Estimates from a network trained on simulations for materials that may not exist (not simulated directly)

Compound	Symmetry	Method	Result
monoclinic MnScO4	P2/c, no. 13	ML-r2SCAN	electronic permittivity by r2SCAN 9.5
triclinic SrO2	P1, no. 1	ML-HSE06	electronic permittivity 2.83